README: all listed values are machine-learned estimates of what the stated method would give and should not be cited as calculations or measurements. Some random noise has been added.

In this work, the interface segregation energy (lowest-energy interface site minus semiconductor bulk site) for the Na interstitial at an interface site in the Ta2Co/Si(111) stack (remark: an idealized interface) at the ML-predicted r2SCAN level is -2.5 eV.
For bulk 2H-WS2 with substitutional O on the S site sitting right next to one Cu atom in an interstitial position, ML-predicted HSE06 gives the binding energy (energy released when two neutral defects form a neutral pair) as 0.1 eV.
The ML-predicted r2SCAN prediction for the work of adhesion (energy per area to part the interface into relaxed surfaces, leaving the impurity where the energy is lower) of Ag(111) on Ta3N5(110) (pseudobrookite structure) with S at 1/3 monolayer coverage between them (remark: not checked against measurements) is about 0.4 J/m².
For an interstitial H atom and vanadium at a site normally held by Hf on neighbouring sites in HfSiO4 (remark: all defects neutral), ML-predicted HSE06 gives the pairwise binding energy as about 1.89 eV.
The short answer is that the ML-predicted HSE06 pair binding energy for the W monovacancy as a nearest neighbour of the Br-on-Se substitution in monolayer WSe2 (remark: all defects neutral) is 2.0 eV.
According to ML-predicted HSE06, the neutral binding energy (referenced to the two isolated neutral defects, positive if pairing is favoured) for Mn at an interstitial site and a single Ru interstitial side by side in BAs equals about 1.39 eV.
For the Sn(100)-on-TiSi2(010) (C49 structure) interface carrying F impurities at 1.3e15 cm⁻² (remark: this method has passed no lab check, and failed one on pairs that react), the relaxed adhesion energy (work per area to split the interface, minimized over which surface keeps the impurity) at the ML-predicted r2SCAN+rVV10 level of theory is 0.5 J/m².
Applied to the 1NN complex of Ag occupying one Ga site with the Zn-on-Ga substitution in zinc-blende GaP, ML-predicted HSE06 gives the defect-pair binding energy (all species neutral, positive for attraction) as 0.2 eV.
